Predictions of a model fitted to DFT.

V(110) on GeO2(0001) (quartz structure)
functional: ML-r²SCAN+rVV10 with HSE06 band edges
electron injection barrier: 0.80 eV

C$_{6}$H$_{6}$CdINO$_{3}$ in P$\bar{1}$
functional: ML-r²SCAN+rVV10
electron effective mass m*: 7.6 mₑ

Fe$_{5}$Mg$_{3}$Ca$_{2}$Se$_{10}$(001) in P$\bar{1}$
functional: ML-r²SCAN+U+rVV10
ionization potential: 5.24 eV

Ga$_{2}$ZnSe$_{2}$O$_{2}$ in Cc
functional: ML-r²SCAN+rVV10
G: 34.3 GPa

cesium tetrathiotungstate in Pnma
functional: ML-r²SCAN+rVV10
G: 8.7 GPa

Pb$_{7}$Al$_{14}$HfCeO$_{32}$ in P2$_{1}$
functional: ML-DFT (r2SCAN)
electronic dielectric constant: 3.77

MoMgF$_{6}$ in R$\bar{3}$, vacancy-mediated F self-diffusion, ion charge: -1, path: the easiest
functional: ML-HSE06 on a learned potential's paths
migration energy barrier: 0.58 eV

HfBa$_{3}$Se$_{5}$ in C2/c
functional: ML-GW (G0W0@HSE06)
predicted energy band gap: 2.75 eV

R-3m RbHoSe2(0001) on R-3c Al2O3(0001), fit 2
functional: ML-r²SCAN+rVV10
remark: this method failed a lab check
interfacial work of separation: 0.47 J m-2

BRu$_{3}$O$_{6}$ in P1
functional: ML-hybrid DFT (HSE06)
ΔH$_{f}$: -1.29 eV atom⁻¹

GaMo$_{3}$Si$_{5}$ in Pnma, Si_Ga + Ga_Si antisite pair, charge: 0
functional: ML-DFT (r2SCAN)
energy cost of swapping two nearby atoms: 0.35 eV

79SiO$_{2}$·14MgO·7CaO glass
functional: ML-r²SCAN+rVV10
remark: a learned potential made the glass
E: 71 GPa

Ta6AlSb in Pm-3, (111) surface
functional: ML-DFT (r2SCAN)
work function Φ: 3.89 eV

Ge$_{39}$Si$_{4}$Sb$_{7}$Te$_{18}$Se$_{32}$ glass
functional: ML-r²SCAN+D3
remark: a learned potential made the glass
ΔE$_{f}$: -0.06 eV atom⁻¹

amorphous Si73Au27 oxide
functional: ML-DFT (r2SCAN)
remark: a learned potential made the glass
dielectric constant κ (static): 5.37

CaPtH3 in Pm-3m, (110) surface
functional: ML-DFT (r2SCAN)
work function Φ: 3.41 eV

W$_{2}$Mo$_{3}$Cd$_{15}$N$_{20}$ in I$\bar{4}$2m, at T = 300 K
functional: ML-DFT (r2SCAN)
phonon thermal conductivity of the isotopically pure crystal: 8.7 W/(m·K)

CaB$_{2}$C$_{2}$ in I4/mcm, point defect $\mathrm{La_{Ca}}$
functional: ML-r²SCAN with HSE06 band edges
remark: further charges may be stable
(+/0) CTL above the VBM: 0.94 eV

SrRaFr$_{2}$F$_{6}$ in P2$_{1}$/c
functional: ML-hybrid DFT (HSE06)
predicted energy band gap: 7.35 eV

SnAg$_{2}$Te$_{2}$Se in Cmc2$_{1}$, vanadium at the Sn position
functional: ML-r²SCAN+rVV10 with HSE06 band edges
remark: further charges may be stable
(0/-) CTL above the VBM: 0.40 eV

GaCdCuLiS$_{4}$(110) in I$\bar{4}$
functional: ML-r²SCAN+rVV10
E$_{surf}$: 0.66 J m-2

Co1 Si2 Tb2(100) in C2/m
functional: ML-DFT (r2SCAN)
work function Φ: 2.89 eV

lithium metatantalate in R$\bar{3}$, neutral point defect $\mathrm{v_{Ta}}$, Ta-rich conditions
functional: ML-DFT (r2SCAN)
ΔE$_{f}$: 14.45 eV

ScVGe in P-62m, (11-21) surface
functional: ML-RPBE
RPBE ΔE$_{ads}$(*Cl): -2.61 eV